# Machine-learning estimates for possibly hypothetical materials

ML-r²SCAN predicts that Ca3Al2(PdO3)6 (space group R-3c, rhombohedral) (temperature: 300 K) has a lattice thermal conductivity κ_pure of isotopically pure material of 13 W m⁻¹ K⁻¹.

ML-r2SCAN+rVV10 predicts that the (100) surface of CsNaLiSb (space group Pmn21) has an ionization energy of 2.1 eV.

ML-r2SCAN+D4 predicts that a (001) slab of VS2Br2 (space group P-1, triclinic) has an ionization energy of 6.0 eV.

ML-r2SCAN+rVV10 predicts that ordered CdTe0.5S0.5 (space group R3m, rhombohedral) has a direction-averaged phonon thermal conductivity of the isotopically pure crystal at room temperature from the Boltzmann transport equation with r2SCAN of 4 W m⁻¹ K⁻¹.

ML-r²SCAN predicts that a dilute La solute in W (space group Pm-3n) has a heat of solution with respect to the pure elemental solute of 5.2 eV.

ML-r²SCAN predicts that HfV6O12 (space group R-3, rhombohedral) has an elastic shear modulus of 89 GPa.

ML-r2SCAN+rVV10 predicts that UBrCl (space group P3m1, trigonal) has an E_form of -1.7 eV/atom.

ML-r2SCAN+rVV10 gives PtIn2GeS5 (space group Cmcm) an E_form of -0.5 eV/atom.